Q: What does ML-r2SCAN+rVV10 give for a dilute Ti dopant in C (carbon) in R-3m?
A: The heat of solution from its element is 4.2 eV.

Q: What does ML-r2SCAN+rVV10 give for hexagonal VB2 (10-11)/rhombohedral InF3 (11-20), lattice match 3 (remark: this method failed a lab check)?
A: The work of separation is 1.0 J/m².

Q: What does ML-r2SCAN+rVV10 give for Y4Te2SeO4 in C2/m?
A: The mean lattice thermal conductivity with one isotope of each element at 300 K by the Boltzmann equation in r2SCAN is 5 W/(m K).

Q: What does ML-r2SCAN give for CaLaHf6Si in P-62m?
A: The estimated band gap is 0.0 eV.

Task: estimate the ML-r2SCAN with hybrid band edges result for a film of a-Si0.9Ga0.1N1.3 on 4H-SiC (remark: a learned potential made the glass; this method failed a lab check).
Answer: electron barrier 1.2 eV

Task: estimate the ML-r2SCAN result for Au5SnSb2 in P21/m.
Answer: estimated band gap 0.0 eV

Task: estimate the ML-HSE06 result for Ba3PuNbFe2O10 in P1.
Answer: estimated band gap 2.0 eV

Task: estimate the ML-r2SCAN with HSE06's shift result for melt-quenched amorphous As-Nb-Se (34 at.% Nb and 31 at.% Se, balance As) (remark: a learned potential made the glass; this method failed a lab check).
Answer: estimated Tauc gap 1.8 eV